# Approximate values from a learned model for materials that may not exist (not simulated directly)

When the β-Al0.75In0.5Ga0.75O3/β-Ga2O3 heterojunction, strained to β-Al0.75Ga1.25O3 (001) is calculated with an ML model of a dielectric-dependent hybrid+SOC (remark: this method failed a lab check), the hole barrier from the first layer into the second is 0.19 eV.

When the (11-22) surface of LuPa2Pt2O9 [P-3] is calculated with ML-DFT (r2SCAN), the work function is 5.27 eV.